Learned estimates of DFT results for possibly hypothetical materials

Within ML-r²SCAN+rVV10, amorphous (SiO₂)₀.₆₇₅(Al₂O₃)₀.₁₈₅(B₂O₃)₀.₁₃₉ (remark: a learned potential made the glass) is found to have a formation energy of -2.91 eV/atom.

Within ML-r²SCAN+rVV10, Hf₂TiZn₂Te₅Ru₂ (Cmcm) is found to have an estimated band gap of 0.00 eV.

Within ML-HSEsol, CsIn₃O₅ (Pnma) is found to have an estimated band gap of 3.10 eV.

amorphous (HfO₂)₀.₅₃(MgO)₀.₂₆₅(La₂O₃)₀.₁₁₄(Ta₂O₅)₀.₀₉ was studied in ML-r²SCAN with HSE06's shift (remark: a learned potential made the glass; this method failed a lab check), where its estimated Tauc gap equals 5.23 eV.

Within ML-r²SCAN with HSE06's shift, amorphous (SiO₂)₀.₆₂₉(P₂O₅)₀.₁₂₄(TiO₂)₀.₂₄₇ (remark: a learned potential made the glass; this method failed a lab check) is found to have an estimated Tauc gap of 4.62 eV.

CsBiTe2 (R-3m) was studied in ML-r²SCAN+rVV10, where its hole mass equals 1.22 m_e.

Within ML-r²SCAN+rVV10, amorphous (Lu₂O₃)₀.₂₉₉(SiO₂)₀.₅₄(Al₂O₃)₀.₁₆₁ (remark: a learned potential made the glass) is found to have a Young's modulus of 100 GPa.

Within ML-r²SCAN+rVV10, Cs6Lu2TiTe13Pb6 (P2/m) is found to have a formation energy of -1.02 eV/atom.